Rough figures, taken from calculations and perturbed at random

crystal & symmetry & system & method & result \\
\hline
hafnon, HfSiO4 & - & Hf vacancy & approximate HSE06 & transition level for 0/-2 relative to the VBM 1.7 eV \\
zinc-blende GaAs & - & single H interstitial and Se substituting for As side by side & approximate HSE06 & binding energy for Se_As(+1) + H_i(+1) → Se_As–H_i(+2) -0.3 eV \\
rhombohedral LaAlO3 & R-3c & Mg on the Al site beside a Hf atom occupying an Al site & approximate HSE06 & binding energy (positive if they attract) (Hf_Al(+1) + Mg_Al(-1) → Hf_Al–Mg_Al(0)) -0.07 eV \\
beta-Ga2O3 & C2/m & complex of Al substituting for Ga and a vacant O site at nearest-neighbour separation & approximate HSE06 & charge-neutral pair binding energy 0.09 eV \\